Estimated by a model fitted to DFT

Formula	Method	Remark	Result
Cu(111)/V-terminated V3Si(001) stack	ML-estimated r2SCAN+rVV10	this method has passed no lab check, and failed one on pairs that react	work of separation (WoS) 3.2 J/m^2
NaCl(100)/Pr2O2Se(01-11)	ML-estimated r2SCAN+rVV10	-	work of interfacial separation 0.52 J/m^2